# Neural-network predictions (not simulated directly)

Sr3Ti2O7 (I4/mmm, #139) was studied in ML-r²SCAN, where its c-axis hole mass mh,c equals 3.0 m_e.
Co2(SeO3)F2 (Pnma) (at 300 K) was studied in ML-r²SCAN, where its median phonon lifetime (heat-carrying modes) equals 9.3 ps.
Within ML-r²SCAN, Pt3SeS (P3m1, #156) is found to have an imaginary part of the dielectric constant due to interband transitions at 2 eV of 19.3.
Within ML-r2SCAN and HSE06, SrNbIrO6 (P312, #149) is found to have a total IR intensity of 9760 km/mol.